crystal	space group	functional	me* [mₑ]
cubic double perovskite BYNO	-	ML-r²SCAN	0.8
trigonal Ca6N3IBr2	#164	ML-r²SCAN	0.6
trigonal Pb3TeSe2	#164	ML-HSE06 with spin-orbit coupling where it matters	0.15
triclinic C8H13AsTe7	#2	ML-r²SCAN+rVV10	0.8
trigonal Al5RuLa3O14	#150	ML-r²SCAN	15
TlAgBrF	C222	ML-r²SCAN+rVV10	0.6
tetragonal BiGaLi2S2O2	#129	ML-r²SCAN+rVV10	0.3
tetragonal PbAs2F12	#115	ML-r²SCAN+rVV10	1.2
Ra4Sn3TiO12	P4/mmm	ML-HSE06 with spin-orbit coupling where it matters, over all directions	0.4
Cs5Mn3Ni2I15	R3	ML-r²SCAN+rVV10	5
K2AgCr2O8·2H2O	P-1	ML-r²SCAN	15
orthorhombic SnAl4S7	#31	ML-r²SCAN+rVV10	0.9